Estimates, from a fitted model

For each compound: ML-estimated bulk modulus B [GPa]; ML-estimated thermal conductivity λ [W/(m K)]; ML-estimated highest phonon frequency [meV]
GeMnPb₂S₅ is 39.5 0.75 49.0
ZnSn3MoF12 is 30.7 0.8 78.3
Al₂BaDy₂O₇ is 162 2.9 93.8
FeLu₂Se₄ is 63 2.0 28.6
Nb₂Zr is 139 16 28.6
Al2W3C is 258 7.5 81.8
Ga2.01SiO4.43F1.72H0.28 is 135 5.1 169
Cu₆Eu is 90 77 31.0